Properties predicted by machine learning for real and hypothetical materials (not calculations).

Crystal, Space group, Functional, Interband ε2 (1.25 eV)
TiNb5Ge6Sb5Te, No. 99, ML-DFT-r2SCAN, 16.5
Ba2AuZn, No. 160, ML-r2SCAN+rVV10, 24.2